Li4MgGe [P-3m1] / ML-r2SCAN / estimated band gap 0.00 eV
orthorhombic Ca12U8Fe6Cu25Si9 [Pnma] / ML-r2SCAN / bulk modulus B_0 78 GPa
LaAl0.25Sc0.75O3/SrZr0.5Hf0.5O3 on SrZrO3(001) / an ML model of a dielectric-dependent hybrid + spin-orbit coupling (remark: this method failed a lab check) / conduction-band offset (SrZr0.5Hf0.5O3 minus LaAl0.25Sc0.75O3) -0.54 eV
Pbam PbZrO3(001) on Pmn2_1 Te2SO7(010), lattice match 3 / ML-r2SCAN+rVV10 with HSE06 band edges / valence-band offset (PbZrO3 minus Te2SO7) 3.55 eV
monoclinic CaMgV2Bi2O10 [C2/m] / ML-r2SCAN+U / m_e* 2.08 m0
orthorhombic GeTe (germanium monotelluride) [Pnma], one germanium and one tellurium atom with their lattice sites swapped, charge: 0 / ML-r2SCAN+rVV10 / formation energy of a close antisite pair 1.64 eV
Rh(111) on N-ended Ta2N(11−21) (ε-Fe2N structure) / ML-r2SCAN+rVV10 (remark: this method failed a lab check) / work of separation (WoS) 3.44 J/m^2
monolayer GeS on Ta2Se / ML-r2SCAN+rVV10 with HSE06 band edges (remark: this method failed a lab check) / φ_Bn 0.81 eV
K3As [P63/mmc] / ML-r2SCAN / static ε_r 12.3
orthorhombic CuBaVO4 [Cmcm], vanadium-on-barium antisite defect / ML-r2SCAN with HSE06 band edges (remark: further charges may be stable) / (0/+1) CTL above the VBM 1.29 eV
rhombohedral InGeTe3 [R-3], iodine-for-tellurium substitution / ML-r2SCAN+rVV10 with HSE06 band edges (remark: further charges may be stable) / (0/+1) CTL above the VBM 1.11 eV
monoclinic LiAlSi2O6 (11-1) surface [P2_1/c], from the bulk band edges / ML-HSE06 / E_vac − E_VBM 9.22 eV
tetragonal Ba2LiGa3GeO9 [I4_1/a] / ML-r2SCAN / m_e* 0.41 m0
junction between InGaAs (In fraction 0.875) and AlSb (substrate: In0.375Al0.625As(001)) / ML-HSE06 + spin-orbit coupling (remark: this method failed a lab check) / conduction-band offset (AlSb minus In0.875Ga0.125As) 0.92 eV
ML SnSe2 in contact with HfN(100) / ML-r2SCAN+rVV10 with HSE06 band edges (remark: this method failed a lab check) / φ_Bn 0.00 eV
SrTe [Fm-3m], N on Te's site / ML-r2SCAN+rVV10 with HSE06 band edges (remark: further charges may be stable) / (-1/0) CTL above the VBM 0.93 eV
orthorhombic Sr2InAlS5 (100) surface [Cmc2_1], from the bulk band edges / ML-HSE06 / E_vac − E_VBM 5.92 eV
Fm-3m K2Pt(110) on F-43m ZnSe(110) / ML-r2SCAN+rVV10 with HSE06 band edges / valence-band offset (K2Pt minus ZnSe) 0.28 eV
hexagonal YF3 (yttrium trifluoride) [P6_3/m], lithium interstitial / ML-HSE06 (remark: further charges may be stable) / (0/+1) CTL above the VBM 8.66 eV
monoclinic AgGa4AlTe8 [C2/c] / ML-r2SCAN and r2SCAN+rVV10 / high-frequency dielectric constant 9.7
tetragonal La6Y4Mn2Ni3Ge15 [I-4m2] / ML-r2SCAN / shear modulus 50 GPa
Fr2MgGeSe4 [C2] / ML-r2SCAN+rVV10 / formation energy from the elements -1.13 eV per atom
NbSi2 on ZnTe(001) / ML-r2SCAN / interface energy 1.55 J/m^2
orthorhombic CaPd2Ag10 [Fmmm] / ML-r2SCAN / estimated band gap 0.00 eV